Properties predicted by machine learning for known or invented materials:

Within ML-r2SCAN, tetragonal Na4SiB2BrClO6 (I4mm) is found to have a hole mass of 6.5 m_e. Within ML-r2SCAN, glassy Fe–Ge (89 at.% Fe and 11 at.% Ge) (remark: a learned potential made the glass) is found to have a density of 7.66 g/cm³. monoclinic BaMgV2P2O12 (C2/m) was studied in ML-r²SCAN+U, where its mean electron effective mass equals 6.4 m_e. Within ML-r2SCAN, CdGa4N4S (R3m) (remark: without LO-TO splitting) is found to have a highest zone-center phonon frequency of 683 cm-1.